Estimated by a model fitted to DFT

formula & functional & remark & work of separation [J/m²] \\
\hline
C2/m HgCdO2(100) on Cmcm KCuO2(110) & ML-estimated r2SCAN+rVV10 & - & 0.47 \\
Fd-3m ScNi2(111) on F-43m InAs(110) & ML-estimated r2SCAN+rVV10 & this method failed a lab check: work of separation & 2.34 \\